Estimates for ideal, clean interfaces

formula & functional & work per unit area to separate the interface into two free surfaces [J/m²] \\
\hline
monoclinic Ta2O5 (110) on monoclinic HgCdO2 (11-1) & estimated r²SCAN+rVV10 & 0.98 \\